README: all listed values are machine-learned estimates of what the stated method would give and should not be cited as calculations or measurements. Some random noise has been added.

Our ML-estimated HSE estimate of the pair binding energy for neutral defects (positive means attraction) for Y on Sc's site next to interstitial Cu in cubic Sc2O3 (Ia-3) is 1.0 eV.
Next is a single F interstitial added to a vacancy with two C on neighbouring lattice sites in diamond-cubic Ge, where ML-estimated HSE puts the interstitial detachment energy (cost of moving the added interstitial far from the cluster, all species neutral) at 1.9 eV.
For a single Be atom replacing Si located at the Si(001)/amorphous ErLaO3 boundary (remark: an idealized interface; a learned potential made the glass), the segregation energy (final minus initial energy as the dopant leaves the semiconductor interior for the best interface site) expected from ML-estimated r²SCAN is -0.7 eV.
This section concerns Br_Si–Sc_Si in zinc blende SiGe (an ordered alloy), whose association energy for neutral pair from neutral constituents (positive = bound) in ML-estimated HSE is about 1.3 eV.
Q: What is the ML-estimated HSE pair binding energy (energy of the isolated neutral defects minus that of the neutral pair) for a single Sb atom replacing S and Te occupying one S site in adjacent positions in the ML MoS2 lattice? A: 0.1 eV.
Question: For a single Sb atom replacing Si placed at the Lu-on-SiGe(001) interface (remark: an idealized interface), what is the interface segregation energy in ML-estimated r²SCAN? Answer: -0.9 eV.
If you need the relaxed film-substrate work of separation for Ru(0001) in contact with B-ended ScB2(11-21) across an interface containing 8.8e14 atoms/cm² of O (remark: this method has passed no lab check, and failed one on pairs that react), ML-estimated r2SCAN+rVV10 gives 1.3 J m-2.
Here the segregation energy (minimum dopant energy over interface sites minus its energy within the semiconductor) for one Be atom in place of a host Si atom at an interface site in the V3Ge (relaxed from COD 1538974)/Si(001) stack (remark: an idealized interface) is given by ML-estimated r²SCAN as about -2.29 eV.
What does ML-estimated r2SCAN+rVV10 give for the relaxed separation work of the In(101)/Ta-ended Ta2N(0001) interface with H at an areal density of 7.5 nm^-2 (remark: this method has passed no lab check, and failed one on pairs that react)? about 2.07 J m-2.
ML-estimated r2SCAN+rVV10 predicts the interfacial work of separation for Sb(0001)/β-gallia-type Al2O3(100) with O at a dose of 7.2e14 cm^-2 between film and substrate (remark: this method failed a lab check: a work of adhesion's change between two substrates) to be about 0.14 J m-2.
Here the relaxed separation energy per unit area for Ag(111) bonded to IrO2(110) with 2.9 atoms/nm² of O in between (remark: not checked against measurements) is given by ML-estimated r²SCAN as about 1.45 J m-2.
Turning to oxygen-site fluorine complexed with lanthanum-site copper (F_O–Cu_La) in A-La2O3, the ML-estimated HSE binding energy (positive if they attract) (between neutral defects) amounts to 4.5 eV.
Evaluating the binding energy (positive if they attract) (between neutral defects) for Liᵢ-Be_{B} in h-boron nitride with ML-estimated HSE gives about 5.26 eV.
